hexagonal Pu₂PdCsS₄ [P6₃/mmc] was studied in ML-DFT-PBEsol, where its formation energy per atom equals -1.4 eV atom⁻¹.